Surrogate-model predictions

At the ML-estimated HSE06 level, Be on Ti's site next to Y on Ti's site in anatase TiO2 shows a binding energy of the neutral pair of 1.13 eV.